Properties predicted by machine learning for real and hypothetical materials (not calculations):

crystal	symmetry	method	result
Ta-Fe-Ru-Rh compound Ta4FeRuRh2	I4/mmm, #139	ML-r2SCAN	intraband plasma frequency 4.72 eV
Mg-Co-Sn compound Mg2Co3Sn2	R3m, #160	ML-r2SCAN	intraband plasma frequency 2.39 eV
YSb4Te8As	P3m1, #156	ML-r2SCAN+rVV10	intraband plasma frequency 1.19 eV
Pd13Ag3	P-6m2	ML-r2SCAN	intraband plasma frequency 5.09 eV
Y2Sn3BRu8	Cmmm, #65	ML-r2SCAN	intraband plasma frequency 3.05 eV
Mg-Zn-In compound MgZn8In2	Immm, #71	ML-r2SCAN	intraband plasma frequency 7.01 eV
NbVFe4	F-43m	ML-r2SCAN	intraband plasma frequency 3.41 eV
Ti-Co-Ni compound Ti3Co2Ni	P-3m1, #164	ML-r2SCAN	intraband plasma frequency 3.53 eV
Pt-Pd-Zn-Ga compound PtPd2ZnGa2	Pmn2_1, #31	ML-r2SCAN	intraband plasma frequency 5.57 eV
scandium platinum silicide Sc2PtSi2	C2/m, #12	ML-r2SCAN	intraband plasma frequency 2.69 eV
ScNb2Fe8NiB8	P-3m1	ML-r2SCAN	intraband plasma frequency 2.15 eV
Pd6Ag5As	P1	ML-r2SCAN	intraband plasma frequency 3.92 eV
Ca-Mg-In-Co compound Ca3Mg2In12Co7	C2, #5	ML-r2SCAN	intraband plasma frequency 1.91 eV
Cr-Pd-Pt compound Cr3PdPt12	P4/mmm, #123	ML-r2SCAN	intraband plasma frequency 4.72 eV
calcium tin silver germanide CaSnAgGe2	I-4m2, #119	ML-r2SCAN	intraband plasma frequency 4.56 eV
NiSr2BON	P4/nmm, #129	ML-r2SCAN+rVV10, from the Fermi surface	average plasma frequency 1.87 eV